Surrogate-model predictions

3C-SiC, Cl at the C position adjacent to Mg at the Si position (Cl_{C}–Mg_{Si}) by estimated HSE06 (remark: shallow levels aren't counted) -> charge-state transition level (+/0) referenced to the VBM 1.99 eV